# Neural-network predictions

interface of Ge1−xSnx (x = 0.03125) with Si1−xGex (x = 0.0625), pseudomorphic on Si0.5Ge0.5(001) by ML-HSE06 with spin–orbit coupling (remark: this method failed a lab check) → CBO (Si0.9375Ge0.0625 − Ge0.96875Sn0.03125) -0.60 eV
Ba5Sr5Al2Si4 (space group R3m) by ML-r2SCAN → incompressibility 22.0 GPa
a-Si27.1Hf7.8Al2.2O42.8N20.1 by ML-r2SCAN (remark: a learned potential made the glass) → formation energy -2.31 eV/atom
a-(Ta0.88Nb0.12)2O5 by ML-r2SCAN (remark: a learned potential made the glass) → zero-frequency dielectric constant 20.0
C13H12N2O2 (space group Cc, #9), V_C[0] defect, C-rich chemical potentials by ML-r2SCAN → formation energy 0.22 eV
MgAl3ON3 (space group Pmn21) by ML-r2SCAN → formation energy from the elements -1.91 eV/atom
Al12InFe3Ge2 (space group Fddd) by ML-PBEsol → bulk resistivity at room temperature 82 μΩ·cm
Ba2SrCeTe7 (space group Imm2), (100) surface by ML-r2SCAN+rVV10 → surface energy γ 0.49 J/m²
a-Si13.5Al12.7Y5.5Ti4.7O63.6 by ML-r2SCAN with HSE06's shift (remark: a learned potential made the glass; this method failed a lab check) → estimated Tauc optical gap 4.55 eV
(211) NaZnAsS4 surface (space group I-4, #82) by ML-r2SCAN → surface energy γ 0.30 J/m²
Ga2Te5 (space group I4/m), I on Te's site by ML-HSE06 (remark: further charges may be stable) → (+1/0) thermodynamic transition level above the valence band edge 1.42 eV
TlTa24C12O8 (space group P-3m1, #164) by ML-r2SCAN → estimated band gap Eg 0.00 eV
interface of LaScO3 with BiInO3, pseudomorphic on Ca0.5Pb0.5HfO3(001) by an ML model of a dielectric-dependent hybrid with spin–orbit coupling (remark: this method failed a lab check) → VBO (LaScO3 − BiInO3) -0.86 eV
Y3La4Si4 (space group I-43m, #217), V_Y[0] defect, Y-rich chemical potentials by ML-r2SCAN → formation energy 1.53 eV
(10-12) AlSc2Ta2N3 surface (space group P6_3/mmc, #194) by ML-RPBE → energy of oxygen adsorption with the revised Perdew–Burke–Ernzerhof (RPBE) functional -2.73 eV
Ba2Sb6O15(TeO3)2 (space group C2/m, #12), interstitial barium (Ba_i) diffusion, ion charge: 2, path: the easiest by ML-HSE06 on a learned potential's paths → migration energy barrier 2.85 eV
(10-14) BaCd(CO3)2 surface (space group R-3, #148), from the bulk band edges by ML-r2SCAN → ionization potential 6.23 eV
Si4TeSe7 (space group P2, #3) by ML-r2SCAN → incompressibility 20.8 GPa
Ba3Y2WO9 (space group P-3m1, #164) by ML-r2SCAN → low-frequency dielectric constant 38.7
LaRu2 contact to CdTe (001) by ML-r2SCAN → interfacial energy per unit area (γ_int) -0.99 J/m²
YScPa2O8 (space group P4/mmm, #123) by ML-r2SCAN → rigidity modulus 90 GPa
La14Zn12In7Ni4Ag (space group Pmm2) by ML-r2SCAN → Drude plasma frequency 2.16 eV
P21/c NdSe2(10-2) on I41/a CaWO4(112) by ML-r2SCAN+rVV10 with HSE06 band edges (remark: 4f levels left out) → VBO (NdSe2 − CaWO4) 4.10 eV
HgGa4P4Se (space group Imm2), temperature: 300 by ML-r2SCAN+rVV10 → isotope-pure κph at T = 300 K, averaged over directions (BTE, r2SCAN) 5.2 W/(m K)
crystalline W3ZrC4/ZrO2 by ML-r2SCAN (remark: a learned potential made the glass; this method failed a lab check) → effective metal work function 4.00 eV
crystalline Zr3WC4/ZrO2, interfacial oxygen 2 nm⁻² by ML-r2SCAN (remark: a learned potential made the glass) → unrelaxed interfacial separation energy per unit area 4.02 J/m²
OsSr/Al2O3 by ML-r2SCAN (remark: a learned potential made the glass) → unrelaxed interfacial separation energy per unit area 1.96 J/m²
Zn (space group Im-3m), dilute Al solute by ML-r2SCAN → heat of solution ΔH_sol from the pure element 0.07 eV
Pt3In/SiO2 by ML-r2SCAN (remark: a learned potential made the glass; this method failed a lab check) → effective metal work function 4.60 eV
a-Si24.3Al12O58N5.7 by ML-r2SCAN+rVV10 (remark: a learned potential made the glass) → density ρ 2.52 g/cm3
Si3N4 (silicon nitride) (space group Fd-3m, #227), P_Si defect by ML-r2SCAN with HSE06 band edges (remark: further charges may be stable) → (+1/0) thermodynamic transition level above the valence band edge 4.52 eV
EuBeH4 (space group Pnma), at 300 K by ML-r2SCAN → κL (isotopically pure) 4.4 W/(m K)